compound	space group	theory	result
Fe2AlIrO6	Pnnm	ML-HSE06	electronic permittivity 5.99
PbBa2RaTe4	Cmmm	ML-r²SCAN	electronic permittivity 6.85
Cd2SiS4	I-42m	ML-r2SCANh	electronic permittivity 4.72
C12H14CuO7P2	C2/c	ML-HSE06	electronic permittivity 2.75
NaAl(SO4)2	C2/m	ML-HSE06	electronic permittivity 2.35
Cd3BeTe4	P-43m	ML-HSE06	electronic permittivity 7.14
Al3F11	C2/m	ML-HSE06	electronic permittivity 1.92
Sn3ZrGeO9	Pca21	ML-r²SCAN	electronic permittivity 4.71
Fe2Pb2O5	P1	ML-r²SCAN	electronic permittivity 5.77
SrNa4Si3O9	R32	ML-HSE06	electronic permittivity 2.38
ZnAg2SiTe4	I-4	ML-r²SCAN	electronic permittivity by r2SCAN 9.1
RhNi2Cu3Mn6O16	P-1	ML-r2SCAN+U and HSE06	electronic permittivity 6.81